Values estimated by a neural network for real and hypothetical materials.

ML-HSE06, on the structure from r2SCAN+U, of the electrons alone, at long wavelengths run on monoclinic scandium niobate [No. 13] finished: birefringence Δn = 0.115